formula  space group  functional  result
OsRu$_{2}$Ag$_{3}$Sb$_{3}$  Amm2  ML-r2SCAN  bulk resistivity at room temperature 52 μΩ-cm
Ga$_{4}$Ni  I4/mmm  ML-r2SCAN  formation energy from the elements -0.1 eV/atom